ML-r²SCAN+rVV10 with HSE06 band edges predicts that TiRu (100) (Pm-3m) deposited on Ag2SiS3 (001) (P21/c) (remark: this method failed a lab check) has an electron barrier of 0.83 eV.

ML-DD-RSH-CAM gives P-site O in ordered InAs0.75P0.25 (space group P-43m) (remark: further charges may be stable) a transition level above valence band (+1/0) of 0.68 eV.

ML-r2SCAN gives a (0 1 0)-oriented surface of WTlSbO6 (space group Ima2) an adsorption energy of OH by r2SCAN of 0.88 eV.

ML-r2SCAN gives C13H19N3O2 (space group P21) a hole mass of 10.6 m_e.

ML-HSE06 predicts that Ti3Hf6O13 (space group Cmmm) has an estimated band gap of 0.46 eV.

ML-r2SCAN gives the interface between Ir and In2AsP (001) an interface energy of 0.75 J/m².

ML-r2SCAN gives PdMgSr3S6 (space group R-3c) a hole mass of 1.64 m_e.

ML-HSE06 predicts that Gd2MgO4 (space group P21/m) has an estimated band gap of 4.88 eV.

ML-r2SCAN predicts that Ba in the Ag matrix (T = 650 K) has a free energy of segregation to grain boundaries of -1.34 eV.

ML-r²SCAN+rVV10 predicts that C15Cl7FO2 (space group P-1) has an electron effective mass of 4.3 m_e.

ML-HSE06 on a learned potential's paths predicts that Os vacancy migration in Zr2As6Os9S16 (space group P21/c) (ion charge: 3, path: the easiest) has a migration barrier of 3.23 eV.

ML-HSE06 predicts that S-site F in gallium monosulfide (space group P63/mmc) (remark: further charges may be stable) has a transition level above valence band (+1/0) of 1.25 eV.

ML-r²SCAN+rVV10 predicts that a-Zn40.4Ga7.7O51.9 (remark: a learned potential made the glass) has a density of 5.43 g/cm³.

ML-r2SCAN gives the interface between IrSn2 and Ga2AsSb (110) an interface energy of 0.71 J/m².

an ML model of the study of adsorption in HSE06 (starting from r²SCAN's structures) predicts that a (1 5 1)-oriented surface of MoPaSc2O8 (space group Cmmm) has an adsorption energy of F by HSE06 of -0.78 eV.

an ML model of an optimally tuned hybrid gives Pt2RaS4 (space group P21/m) an estimated band gap of 2.25 eV.